| Compound | Method | Remark | Density (d) [g/cm^3] |
|---|---|---|---|
| amorphous Si33B24Mo23Al20 oxide | ML-r²SCAN+rVV10 | a learned potential made the glass | 2.9 |
| amorphous W49Nb36La15 oxide | ML-r²SCAN+rVV10 | a learned potential made the glass | 5.1 |
| amorphous Se60La40 oxide | ML-r²SCAN+rVV10 | a learned potential made the glass | 5.0 |
| (MgO)$_{0.605}$(TeO$_{2}$)$_{0.185}$(BaO)$_{0.185}$(B$_{2}$O$_{3}$)$_{0.026}$ glass | ML-r²SCAN+rVV10 | a learned potential made the glass | 4.3 |
| melt-quenched amorphous silicon lanthanum aluminum oxynitride (La/(Si+La+Al) = 0.22, Al/(Si+La+Al) = 0.03, N/(N+O) = 0.56) | ML-r²SCAN+rVV10 | a learned potential made the glass | 3.9 |
| melt-quenched amorphous La₀.₃₉Ge₀.₁₆S₀.₄₅ | ML-r²SCAN+rVV10 | a learned potential made the glass | 5.4 |
| melt-quenched amorphous Ga₀.₆₃Nb₀.₂₈Ta₀.₀₉O₁.₈₇ | ML-r²SCAN+rVV10 | a learned potential made the glass | 5.2 |
| melt-quenched amorphous Si₀.₅₉Hf₀.₂₈Li₀.₁₃O₁.₈ | ML-r²SCAN+rVV10 | a learned potential made the glass | 4.2 |
| amorphous W57B33Ni10 | ML-r²SCAN | a learned potential made the glass | 15.6 |
| melt-quenched amorphous Al₀.₆₁Ti₀.₂₆Sr₀.₁₃O₁.₅₇ | ML-r²SCAN+rVV10 | a learned potential made the glass | 3.5 |
| melt-quenched amorphous Zr₀.₃₇Hf₀.₃₇Ge₀.₂₆O₂ | ML-r²SCAN+rVV10 | a learned potential made the glass | 6.6 |
| melt-quenched amorphous Sn₀.₄₈Ba₀.₃Al₀.₂₂O₁.₅₉ | ML-r²SCAN+rVV10 | a learned potential made the glass | 5.4 |
| melt-quenched amorphous Sc₀.₁₄Sn₀.₀₃Se₀.₈₃ | ML-r²SCAN+rVV10 | a learned potential made the glass | 4.3 |
| melt-quenched amorphous P₀.₅₂Hf₀.₃₂Te₀.₁₆O₂.₂₆ | ML-r²SCAN+rVV10 | a learned potential made the glass | 4.8 |
| melt-quenched amorphous In₀.₃₂Sn₀.₃Ge₀.₂₃Zn₀.₁₅O₁.₆₉ | ML-r²SCAN+rVV10 | a learned potential made the glass | 6.1 |
| a-W₀.₄₇Pd₀.₂K₀.₁₁B₀.₂₂ | ML-r²SCAN | a learned potential made the glass | 12.1 |
| melt-quenched amorphous Ge₀.₁₁Sb₀.₅₃Te₀.₁₉Se₀.₁₇ | ML-r²SCAN+rVV10 | a learned potential made the glass | 5.8 |
| amorphous Ge46Se47S7 | ML-r²SCAN+rVV10 | a learned potential made the glass | 4.5 |
| melt-quenched amorphous Zr₀.₅₄Si₀.₃Ta₀.₁₆O₂.₀₈ | ML-r²SCAN+rVV10 | a learned potential made the glass | 4.9 |
| melt-quenched amorphous Hf₀.₅₂Ta₀.₃₂Al₀.₁₆O₂.₀₈ | ML-r²SCAN+rVV10 | a learned potential made the glass | 8.2 |
| melt-quenched amorphous silicon magnesium oxynitride (Mg/(Si+Mg) = 0.33, N/(N+O) = 0.5) | ML-r²SCAN+rVV10 | a learned potential made the glass | 2.9 |
| amorphous Ge71Si29 oxynitride with 11% N | ML-r²SCAN+rVV10 | a learned potential made the glass | 3.5 |
| amorphous Zr55Hf26Ta19 oxynitride with 16% N | ML-r²SCAN+rVV10 | a learned potential made the glass | 7.3 |
| a-Fe₀.₅₇Co₀.₂₈Y₀.₁₅ | ML-r²SCAN | a learned potential made the glass | 7.1 |